A fitted model's guesses (not simulated directly):

Calculations on Y₇PrV₈O₃₂(001) surface [I4̄, No. 82] with ML-r2SCAN yield a surface energy of 0.9 J/m².
Calculations on Y₂Ge₃Pd₂Pb(101̄0) surface [P6, No. 168] with ML-r2SCAN yield a work function φ of 4.0 eV.
With ML-r2SCAN, we obtain for Ta₂AlOs₄Ru(010) surface [C2/c, No. 15] a work function φ of 4.8 eV.
Calculations on the β-(Al₀.₃₇₅Ga₀.₆₂₅)₂O₃–β-Al₁.₂₅In₀.₅Ga₀.₂₅O₃ heterointerface grown on β-Al₀.₅In₀.₂₅Ga₁.₂₅O₃(2̄01) with an ML model of a dielectric-dependent hybrid + spin-orbit coupling (remark: this method failed a lab check) yield a valence band offset of β-Al₀.₇₅Ga₁.₂₅O₃ with respect to β-Al₁.₂₅In₀.₅Ga₀.₂₅O₃ of -0.2 eV.